Surrogate-model predictions

rhombohedral B6As (0001)/yellow TlI (010) was studied in estimated r²SCAN+rVV10, where its separation work equals 0.9 J/m^2.
Al3Sc (111) on an YB2 (10−11) substrate was studied in estimated r²SCAN+rVV10 (remark: this method has passed no lab check, and failed one on pairs that react), where its ideal work of separation (W_sep) equals 2.44 J/m^2.
orthorhombic Ag3Sn (021)/tetragonal Nb5Te4 (110) was studied in estimated r²SCAN+rVV10, where its separation work equals 0.89 J/m^2.
Al (111) on a MgGa2O4 (001) substrate was studied in estimated r²SCAN+rVV10 (remark: this method failed a lab check: a work of adhesion's change between two substrates), where its ideal work of separation (W_sep) equals 0.73 J/m^2.
Within estimated r²SCAN+rVV10, cubic LaRh2 (111)/hexagonal Mg (0001) is found to have a separation work of 2.03 J/m^2.
F-43m InP(111)B on P63/mmc Na3P(0001) was studied in estimated r²SCAN+rVV10, where its separation work equals 1.16 J/m^2.
cubic BaSnO3 (110)/orthorhombic SrHfO3 (001) was studied in estimated r²SCAN+rVV10, where its separation work equals 3.36 J/m^2.
Within estimated r²SCAN+rVV10, W(110) on Na2O(110) (antifluorite structure) (remark: this method failed a lab check: a work of adhesion's change between two substrates) is found to have an ideal work of separation (W_sep) of 1.55 J/m^2.
Within estimated r²SCAN+rVV10, Pt (001) on a B-terminated MgB2 (0001) substrate (remark: this method has passed no lab check, and failed one on pairs that react) is found to have an ideal work of separation (W_sep) of 4.9 J/m^2.
face-centered cubic Ac (110)/tetragonal WSi2 (110) was studied in estimated r²SCAN+rVV10, where its separation work equals 2.47 J/m^2.
cubic TiN (100)/rhombohedral double perovskite Ba2BiSbO6 (11-20) was studied in estimated r²SCAN+rVV10 (remark: this method failed a lab check: work of separation), where its separation work equals 1.46 J/m^2.
trigonal SiO2 (10-10)/orthorhombic SrSnO3 (010) was studied in estimated r²SCAN+rVV10, where its separation work equals 2.55 J/m^2.
tetragonal Zr3Te (100)/orthorhombic Sr3P4 (110) was studied in estimated r²SCAN+rVV10 (remark: this method failed a lab check: work of separation), where its separation work equals 1.99 J/m^2.
Within estimated r²SCAN+rVV10, CdI2-type PdTe2 (0001)/hexagonal CaAgP (10-10) (remark: this method failed a lab check: work of separation) is found to have a separation work of 1.34 J/m^2.
Within estimated r²SCAN+rVV10, Fm-3m Cu(100) on Cmc21 SrBi2Ta2O9(100) (remark: this method failed a lab check: work of separation) is found to have a separation work of 1.27 J/m^2.
Within estimated r²SCAN+rVV10, bcc Cr (100)/orthorhombic SrSn (111) is found to have a separation work of 1.59 J/m^2.
Within estimated r²SCAN+rVV10, Pm-3m ThRh3(111) on P63/mmc Zr(0001) is found to have a separation work of 4.36 J/m^2.
tetragonal Mo2N (101)/tetragonal FeNi (101) was studied in estimated r²SCAN+rVV10, where its separation work equals 4.56 J/m^2.
Within estimated r²SCAN+rVV10, monoclinic XeF3 (10-1)/cubic PbS (111) is found to have a separation work of 1.16 J/m^2.
P-3m1 NiTe2(0001) on C2/m TaTe2(20-1) was studied in estimated r²SCAN+rVV10, where its separation work equals 0.42 J/m^2.
Fm-3m ThGe(100) on P-4m2 CdZnTe2(100) [zincblende (110)] was studied in estimated r²SCAN+rVV10 (remark: this method failed a lab check: work of separation), where its separation work equals 1.04 J/m^2.
body-centered cubic Mo (110)/CrB-type NiB (010) was studied in estimated r²SCAN+rVV10, where its separation work equals 4.43 J/m^2.
R-3m B13C2(0001) on R3m NiS(10-11) was studied in estimated r²SCAN+rVV10, where its separation work equals 3.01 J/m^2.
tetragonal AgAlSe2 (110)/trigonal SrGeTeO6 (11-20) was studied in estimated r²SCAN+rVV10, where its separation work equals 1.28 J/m^2.